Estimated by a model fitted to DFT

Crystal & Method & Work of separation [J/m²] \\
\hline
P42/mnm MgF2(100) on P21/m ZrSe3(001) & ML-r2SCAN+rVV10 & 0.21 \\